Machine-learning estimates for materials that may not exist.

We ran ML-r2SCAN on CaIn2O4 (space group P4122, tetragonal) and found that its mean sound speed is 3.36 km/s.
We ran ML-r2SCAN on HfMg7Sn9Ge3Rh2 (space group Immm, orthorhombic) and found that its mean sound speed is 2.21 km/s.
We ran ML-r2SCAN on Zr15In8Ga6Bi2Sb9 (space group I4/m, tetragonal) and found that its mean sound speed is 2.85 km/s.
We ran ML-r2SCAN on Sc6RhIr2Au (space group R3) and found that its mean sound speed is 2.33 km/s.
We ran ML-r2SCAN on DyNiB4 (space group Pbam, orthorhombic) and found that its mean sound speed is 5.03 km/s.
We ran ML-r2SCAN on As4Se3S (space group Cmmm, orthorhombic) and found that its mean sound speed is 2.30 km/s.
We ran ML-r2SCAN on Ba3Mg2Ag7 (space group R-3m, rhombohedral) and found that its mean sound speed is 1.58 km/s.
We ran ML-r2SCAN on Ag2ZnSiSe2S2 (space group Fmm2, orthorhombic) and found that its mean sound speed is 2.21 km/s.